Estimates, from a fitted model

# ML-estimated high-frequency dielectric constant; ML-estimated formation enthalpy per atom [eV/atom]
BaNa2O2: 3.25, -2.07
Cs0.25K0.75I: 2.68, -1.71
ReI₄: 7.0, -0.12
La₂Si₄N₆C (P2₁/c, No. 14): 5.4, -1.38
Cd₀.₉₆Ba₀.₀₄F₂: 2.39, -2.50
FeTe₀.₈₉S₀.₁₁: 13.2, -0.18
SrAl₂B₂S₇: 4.46, -1.19
Er₂Ru₂S₇: 11.0, -1.31
Sn₀.₉₉₆₆Te₀.₈S₀.₂: 34.9, -0.34
Ba₄ZrAs₄: 8.3, -1.29
Cu₇Cl₁₆: 4.23, -0.70
Sr₆Ru₂SN₆: 6.9, -0.92
MnBi₀.₂Sb₁.₈Te₄: 30.0, -0.25
In₂PtSe₄: 8.8, -0.55
BaHfSi₃N₆: 4.91, -1.48
LuSbO₄: 3.82, -2.67